Approximate values from a learned model

Calculations on the cadmium–strontium anti-site defect pair in CdMnCaSrGe2 in P2_1, monoclinic (charge: 0) with ML-r2SCAN meta-GGA yield an energy cost of swapping two nearby atoms of 2.00 eV. Calculations on Li and Sr on each other's sites in Li2SrSiS4 in Pmn21 (charge: 0) with ML-r2SCAN meta-GGA yield an energy cost of swapping two nearby atoms of 1.44 eV. With ML-r2SCAN meta-GGA, we obtain for the palladium–silicon anti-site defect pair in PdSc2Si3 in P6/mmm, hexagonal (charge: 0) an energy cost of swapping two nearby atoms of 0.91 eV. Calculations on the zinc–indium anti-site defect pair in Rh2In3ZnLa5 in I4, tetragonal (charge: 0) with ML-r2SCAN meta-GGA yield an energy cost of swapping two nearby atoms of 0.08 eV. With ML-r2SCAN meta-GGA, we obtain for the ruthenium–manganese anti-site defect pair in Ru6MnNb5 in Immm, orthorhombic (charge: 0) an energy cost of swapping two nearby atoms of 0.00 eV. With ML-r2SCAN meta-GGA, we obtain for Ir and Sn on each other's sites in Ir2Sn in Pnma (charge: 0) an energy cost of swapping two nearby atoms of 1.85 eV. With ML-r2SCAN meta-GGA, we obtain for Ge and Mn on each other's sites in Mn3GeB in I4/mcm (charge: 0) an energy cost of swapping two nearby atoms of 2.91 eV. With ML-r²SCAN+rVV10, we obtain for Tl and Si on each other's sites in Tl3SiTe3 in P-1 (charge: 0) an energy cost of swapping two nearby atoms of 1.75 eV.